# ML estimates for real and hypothetical materials

Task: estimate the ML-r²SCAN+rVV10 with HSE06 band edges result for Ni (100)/single-layer WS2 (remark: this method failed a lab check).
Answer: n-type Schottky barrier height 0.9 eV

Q: What does ML-r²SCAN+rVV10 with HSE06 band edges give for Sn (100)/single-layer BiOI (remark: this method failed a lab check)?
A: The n-type Schottky barrier height is -0.3 eV.

Task: estimate the ML-r²SCAN+rVV10 with HSE06 band edges result for Y (0001)/single-layer SnS2 (remark: this method failed a lab check).
Answer: n-type Schottky barrier height 0.7 eV

Q: What does ML-r²SCAN+rVV10 with HSE06 band edges give for Pt (110)/single-layer PtTe2 (remark: this method failed a lab check)?
A: The n-type Schottky barrier height is 1.0 eV.

Task: estimate the ML-r²SCAN+rVV10 with HSE06 band edges result for monolayer HfS2 on TaC(100) (remark: this method failed a lab check).
Answer: n-type Schottky barrier height 0.3 eV

Q: What does ML-r²SCAN+rVV10 with HSE06 band edges give for TaS2/single-layer BiOI (remark: this method failed a lab check)?
A: The n-type Schottky barrier height is 1.2 eV.

Task: estimate the ML-r²SCAN+rVV10 with HSE06 band edges result for monolayer MoSi2N4 on Sn(100) (remark: this method failed a lab check).
Answer: n-type Schottky barrier height 0.4 eV

Task: estimate the ML-r²SCAN+rVV10 with HSE06 band edges result for Ti (10-11)/single-layer SnS (remark: this method failed a lab check).
Answer: n-type Schottky barrier height 0.9 eV

Q: What does ML-r²SCAN+rVV10 with HSE06 band edges give for PtTe/single-layer BiOBr (remark: this method failed a lab check)?
A: The n-type Schottky barrier height is 0.0 eV.

Q: What does ML-r²SCAN+rVV10 with HSE06 band edges give for MoSi2 (110)/single-layer Bi2Se3 (remark: this method failed a lab check)?
A: The n-type Schottky barrier height is -0.8 eV.

Q: What does ML-r²SCAN+rVV10 with HSE06 band edges give for Ni (111)/single-layer PbI2 (remark: this method failed a lab check)?
A: The n-type Schottky barrier height is -0.1 eV.

Task: estimate the ML-r²SCAN+rVV10 with HSE06 band edges result for Ag (111)/single-layer Sb2Te3 (remark: this method failed a lab check).
Answer: n-type Schottky barrier height -0.3 eV

Q: What does ML-r²SCAN+rVV10 with HSE06 band edges give for PtTe/single-layer WSe2 (remark: this method failed a lab check)?
A: The n-type Schottky barrier height is 1.3 eV.

Q: What does ML-r²SCAN+rVV10 with HSE06 band edges give for monolayer BiOBr on NbC(100) (remark: this method failed a lab check)?
A: The n-type Schottky barrier height is -0.6 eV.

Task: estimate the ML-r²SCAN+rVV10 with HSE06 band edges result for NiTe2/single-layer ZrSe3 (remark: this method failed a lab check).
Answer: n-type Schottky barrier height 0.4 eV

Q: What does ML-r²SCAN+rVV10 with HSE06 band edges give for ZrTe2/single-layer PdSe2 (remark: this method failed a lab check)?
A: The n-type Schottky barrier height is 1.3 eV.

Task: estimate the ML-r²SCAN+rVV10 with HSE06 band edges result for Sb (01-12)/single-layer Bi2Te3 (remark: this method failed a lab check).
Answer: n-type Schottky barrier height -0.6 eV

Task: estimate the ML-r²SCAN+rVV10 with HSE06 band edges result for monolayer SnSe2 on Cu(110) (remark: this method failed a lab check).
Answer: n-type Schottky barrier height 0.2 eV

Task: estimate the ML-r²SCAN+rVV10 with HSE06 band edges result for TaN (110)/single-layer TiS3 (remark: this method failed a lab check).
Answer: n-type Schottky barrier height 0.0 eV

Task: estimate the ML-r²SCAN+rVV10 with HSE06 band edges result for monolayer MoSe2 on Nb(100) (remark: this method failed a lab check).
Answer: n-type Schottky barrier height 0.8 eV

Q: What does ML-r²SCAN+rVV10 with HSE06 band edges give for monolayer BiOI on W(110) (remark: this method failed a lab check)?
A: The n-type Schottky barrier height is -0.6 eV.

Q: What does ML-r²SCAN+rVV10 with HSE06 band edges give for Au (111)/single-layer GeS (remark: this method failed a lab check)?
A: The n-type Schottky barrier height is 1.3 eV.

Q: What does ML-r²SCAN+rVV10 with HSE06 band edges give for TaS2/single-layer MoSi2N4 (remark: this method failed a lab check)?
A: The n-type Schottky barrier height is 2.0 eV.

Task: estimate the ML-r²SCAN+rVV10 with HSE06 band edges result for ZrC (100)/single-layer PdS2 (remark: this method failed a lab check).
Answer: n-type Schottky barrier height 0.5 eV